Estimates, from a fitted model

Columns: ML-estimated Debye temperature θ_D [K]; ML-estimated temperature of fusion [kelvin]; ML-estimated compression modulus [GPa]; ML-estimated volume per atom [Å³]; ML-estimated enthalpy of formation [eV/atom]
Ca2 Ga3 Pt1 is 290 1356 70 20 -0.73
In20 Mo4 Te1 is 190 916 61 24 -0.05
Ba0.17Sr0.68Ir4P12 is 410 1808 160 16.2 -0.71
AsGa0.68Al0.32Ge is 340 1156 73 22 -0.32
Al1 Cd1 Ga1 Sb4 Sn1 is 230 850 52 31 -0.14
La1 Ni2 P1 Sn1 is 330 1565 110 17.7 -0.86
Sr0.85Ba0.15 is 130 945 11 57 -0.01
S0.9Se0.1 is 180 373 10 26 -0.02
NaHg0.1Ir1.9Si is 280 1600 160 15.6 -0.41
LuSiCu4 is 330 1409 120 14.1 -0.36
orthorhombic La5 Sb2 Si2 (Cmce) is 230 1759 59 30 -1.03
La1 Ru4 S12 is 400 1445 110 17.3 -0.79
Ba1 H2 Mn3 N2 O10 is 340 921 54 11.5 -1.45
Pmmn CrSeBr is 210 1134 18 24 -0.87
Ir2B0.9Si0.1 is 310 1850 330 11.9 -0.19
Ge1 Pd1 Y1 is 300 1804 110 19.1 -1.03